Machine-learning estimates, not calculations

formula, method, remark, result
monoclinic HfZrO₄(001) [ferroelectric hafnia (100)] on BaTiF₆(101̄0), ML-estimated r²SCAN+rVV10, -, work per unit area to separate the interface into two free surfaces 1.2 J/m2
TiO₂(112) [I4₁/amd] on FeAs₂(010), ML-estimated r²SCAN+rVV10, -, work per unit area to separate the interface into two free surfaces 1.3 J/m2
CrB(010) on AgInO₂(011̄2), ML-estimated r²SCAN+rVV10, this method failed a lab check: work of separation, work per unit area to separate the interface into two free surfaces 2.3 J/m2
ZrTe₃(001) on Pt₂Ge(101̄0), ML-estimated r²SCAN+rVV10, -, work per unit area to separate the interface into two free surfaces 1 J/m2
LaMg₃(111) on Na₄OI₂(001), ML-estimated r²SCAN+rVV10, this method failed a lab check: work of separation, work per unit area to separate the interface into two free surfaces 0.4 J/m2
Pm-3n V3Sb(110) on Im-3m Fe(110), ML-estimated r²SCAN+rVV10, -, work per unit area to separate the interface into two free surfaces 5.3 J/m2
Cr(110) on C49-type HfSi₂(111), ML-estimated r²SCAN+rVV10, "this method has passed no lab check, and failed one on pairs that react", reversible work per unit area to separate the interface into two free surfaces 4.2 J/m2
CdP₂(010) on SiO₂(110) [I4̄2d], ML-estimated r²SCAN+rVV10, -, work per unit area to separate the interface into two free surfaces 1.2 J/m2
Ti(0001) on FeAs₂(001), ML-estimated r²SCAN+rVV10, this method failed a lab check: work of separation, work per unit area to separate the interface into two free surfaces 4.6 J/m2
ThN(100) on NdSF(001), ML-estimated r²SCAN+rVV10, this method failed a lab check: work of separation, work per unit area to separate the interface into two free surfaces 1.6 J/m2
TaNi₂(110) on CrN(100), ML-estimated r²SCAN+rVV10, this method failed a lab check: work of separation, work per unit area to separate the interface into two free surfaces 2.4 J/m2
I4/mmm TiH2(101) on I4/mcm Fe2B(101), ML-estimated r²SCAN+rVV10, -, work per unit area to separate the interface into two free surfaces 3.4 J/m2
BaO₂(110) on SrY₂O₄(101), ML-estimated r²SCAN+rVV10, -, work per unit area to separate the interface into two free surfaces 0.6 J/m2
rock-salt NbN(100) on Pd₁₆S₇(110), ML-estimated r²SCAN+rVV10, -, work per unit area to separate the interface into two free surfaces 2 J/m2
NbAs(103) on CaSO₄(001), ML-estimated r²SCAN+rVV10, this method failed a lab check: work of separation, work per unit area to separate the interface into two free surfaces 0.3 J/m2
LaZn₅(112̄1) on Ta(110), ML-estimated r²SCAN+rVV10, -, work per unit area to separate the interface into two free surfaces 3.1 J/m2